# Values estimated by a neural network for known or invented materials

Calculations on the PbGeO<sub>3</sub>/PbTiO<sub>3</sub> interface grown on NdGaO<sub>3</sub>(001) with an ML model of a dielectric-dependent hybrid + SOC (remark: this method failed a lab check) yield a hole barrier from PbGeO<sub>3</sub> into PbTiO<sub>3</sub> of -0.39 eV.

Calculations on the PbSnO<sub>3</sub>/Sr<sub>x</sub>Pb<sub>1−x</sub>TiO<sub>3</sub> (x = 0.5) interface grown on LaAl<sub>0.75</sub>Sc<sub>0.25</sub>O<sub>3</sub>(001) with an ML model of a dielectric-dependent hybrid + SOC (remark: this method failed a lab check) yield a hole barrier from PbSnO<sub>3</sub> into Sr<sub>0.5</sub>Pb<sub>0.5</sub>TiO<sub>3</sub> of -0.56 eV.

Calculations on β-Al1.25Ga0.75O3/β-Al0.5In0.5GaO3 on β-Ga2O3(010) with an ML model of a dielectric-dependent hybrid + SOC (remark: this method failed a lab check) yield a hole barrier from β-Al<sub>1.25</sub>Ga<sub>0.75</sub>O<sub>3</sub> into β-Al<sub>0.5</sub>In<sub>0.5</sub>GaO<sub>3</sub> of -0.27 eV.

With an ML model of a dielectric-dependent hybrid + SOC, we obtain for the β-Al<sub>0.25</sub>In<sub>0.5</sub>Ga<sub>1.25</sub>O<sub>3</sub>/β-Al<sub>0.75</sub>In<sub>0.5</sub>Ga<sub>0.75</sub>O<sub>3</sub> interface grown on β-Al<sub>1.25</sub>Ga<sub>0.75</sub>O<sub>3</sub>(−201) (remark: this method failed a lab check) a hole barrier from β-Al<sub>0.25</sub>In<sub>0.5</sub>Ga<sub>1.25</sub>O<sub>3</sub> into β-Al<sub>0.75</sub>In<sub>0.5</sub>Ga<sub>0.75</sub>O<sub>3</sub> of 0.08 eV.